Formula	Symmetry	Theory	Vd
SmNa₉Si₄S₁₂	C2, monoclinic	ML-r2SCAN shifted to the HSE06 gap	19.1